| crystal | symmetry | theory | remark | result |
|---|---|---|---|---|
| Cl₈Gd₄H₃Li | Pm, monoclinic | ML-HSE | - | predicted band gap 1.07 eV |
| WB₂ on AlGaN₂ (10-10) | - | ML-r2SCAN with HSE06 band edges | this method failed a lab check | electron injection barrier 1.45 eV |